Approximate values: calculated results with some random noise added.

The approximate r2SCAN+rVV10 with HSE06 band edges conduction band lineup (ZnTe measured from SrS) for the cubic ZnTe (100)/cubic SrS (100) heterointerface is 0.09 eV.
For the n-SBH of the monoclinic Cu₆Sn₅ (100)/cubic NaBr (110) contact (remark: this method failed a lab check: a barrier's change between two metals on one substrate), approximate r2SCAN+rVV10 with HSE06 band edges yields 2.63 eV.
The approximate dielectric-dependent hybrid + spin-orbit coupling functional places the valence band lineup (KNb₀.₅Sb₀.₅O₃ measured from BaTiO₃) for the KNb₀.₅Sb₀.₅O₃–BaTiO₃ heterointerface, coherently strained to (001)-oriented SrTiO₃ at about -0.74 eV.
Here the E_form(vacancy) for diffusion of Ni-site Nb via Ni vacancies in Ni (Fm3̄m, fcc) is given by approximate r2SCAN meta-GGA as about 1.86 eV.
Here the binding energy of the complex for neutral defects (energy cost of separating the pair) for a defect pair of an O self-interstitial and a substitutional Si impurity at the Ga site (Oᵢ–Si_Ga) in InGaZnO₄ (P2/m, an ordered alloy) is given by approximate HSE06 hybrid DFT as 0.29 eV.
The E_seg (relative to bulk AlAs) obtained with approximate HSE06 hybrid DFT for F as an interstitial at the interface of AlAs on GaAs(001) (1.56×10¹⁴ per cm²) is -0.18 eV.
Note on Zn hopping between interstitial positions in Si (Fd3̄m, diamond-cubic, q = 0): energy barrier for three-dimensional migration with approximate HSE06 hybrid DFT is about 0.94 eV.
As for a defect pair of a substitutional Be impurity at the Si site and a substitutional B impurity at the C site (Be_Si–B_C) in 4H-SiC (P6₃mc) (remark: B_C–Be_Si(+2) can rearrange into a lower defect; B_C–Be_Si(+2) has rearranged away from the named sites; B_C–Be_Si can rearrange into a lower defect), the (+2/-1) defect level above the top of the valence band with approximate r2SCAN meta-GGA comes out at about 0.00 eV.
Approximate r2SCAN meta-GGA | diffusion of Rh-site Ga via Rh vacancies in Rh (Fm3̄m, fcc) | diffusion activation energy | about 3.69 eV
Using approximate r2SCAN meta-GGA, we find that the E_seg (relative to bulk In₀.₂₅Ga₀.₇₅N) for F_i at the In₀.₂₅Ga₀.₇₅N/GaN(0001) heterointerface (2.85×10¹⁴ per cm²) is 0.01 eV.
In this work, the E_seg (relative to bulk GaAs) for Se replacing As or P at the interface of In₀.₅Ga₀.₅P grown on GaAs(001) (0.78×10¹⁴ per cm²) at the approximate r2SCAN meta-GGA level is about -0.14 eV.
As for substitutional O on the N site at the Al₀.₂₅Ga₀.₇₅N/GaN(0001) interface (2.85×10¹⁴ per cm²), the E_seg (relative to bulk GaN) with approximate r2SCAN meta-GGA comes out at 0.0 eV.
If you need the conduction band lineup (GaP measured from AlAs₀.₁₂₅P₀.₈₇₅) for the AlAsP (87.5% P)–GaP heterointerface, coherently strained to (001)-oriented GaP, approximate HSE06 + spin-orbit coupling gives 0.65 eV.
Approximate PBE0 puts the binding energy of the complex for Hf_Al⁰ + O_N⁺¹ ⇌ (Hf_Al-O_N)⁺¹ (energy cost of separating the pair) for Hf on Al's site next to O on N's site in wurtzite AlN (P63mc) at about 0.70 eV.
For a defect pair of a substitutional La impurity at the Hf site and a substitutional In impurity at the Hf site (La_Hf–In_Hf) in baddeleyite-type HfO₂, the metastable (-1/-2) defect level below the bottom of the conduction band expected from approximate HSE06 hybrid DFT is about 4.8 eV.
The value we adopt for the approximate r2SCAN meta-GGA Em (3D, upper bound) of vanadium hopping between interstitial positions in SnO (P4/nmm, tetragonal, q = +2, unpaired electrons: 3) is about 1.9 eV.
We report the approximate r2SCAN meta-GGA energy barrier for three-dimensional migration for Mo migration by the interstitial mechanism in GaAs (F-43m, zinc-blende, charge +2, unpaired electrons: 2) (remark: If the spin changes on the way, to 4 unpaired electrons, the barrier in r2SCAN could be as low as 1.17 eV; If the spin changes on the way, to 4 unpaired electrons, the barrier in HSE06 could be as low as 1.20 eV) as about 1.46 eV.
The predicted energy of the highest-lying transition state in which the impurity atom moves for diffusion of Si-site Te via Si vacancies in SiC (F4̄3m, 3C, q = +1, unpaired electrons: 1), using approximate HSE06 hybrid DFT, is 5.45 eV.
